Machine-learning estimates, not calculations

| Compound | Symmetry | System | Functional | Remark | Result |
|---|---|---|---|---|---|
| ferroelectric orthorhombic hafnium oxide | - | Ni at an interstitial site adjacent to a Ta atom occupying a Hf lattice site | estimated HSE06 hybrid DFT | - | binding energy of the complex for Ta_Hf′′′ + Ni_i′ → (Ta_Hf-Ni_i)′′′′ (energy cost of separating the pair) 0.93 eV |
| 4H-silicon carbide | - | S atom occupying a Si lattice site adjacent to a Pd atom occupying a C lattice site | surrogate HSE06 hybrid DFT | - | binding energy of the complex for Pd_C′ + S_Si^{×} → (Pd_C-S_Si)′ (energy cost of separating the pair) 2.36 eV |
| ordered Hf0.5Zr0.5O2 | Pc | Zr-on-O antisite adjacent to a Cd atom occupying a Zr lattice site, ordered alloy structure | ML-HSE06 hybrid DFT | - | binding energy of the complex for Cd_Zr′′ + Zr_O^{••} → (Cd_Zr-Zr_O)^{×} (energy cost of separating the pair) 2.2 eV |
| beta-gallium oxide | C2/m | Cr at an interstitial site adjacent to a Ca atom occupying a Ga lattice site | surrogate HSE06 hybrid DFT | shallow levels aren't counted | (+3/+2) thermodynamic transition level above the valence band edge 0.22 eV |
| θ-alumina | C2/m | migration of the Ru interstitial, net charge +4 | estimated r2SCAN meta-GGA | - | migration barrier 1.84 eV |
| zinc-blende boron nitride | - | Mg atom occupying a B lattice site adjacent to a Cu atom occupying a B lattice site | surrogate HSE06 hybrid DFT | shallow levels aren't counted | (+1/0) thermodynamic transition level above the valence band edge 0.25 eV |
| α-quartz silica | - | Na at an interstitial site adjacent to a Sb atom occupying a Si lattice site | estimated HSE06 hybrid DFT | - | binding energy of the complex for p-type limit, E_F = E_v (energy cost of separating the pair) -1.1 eV |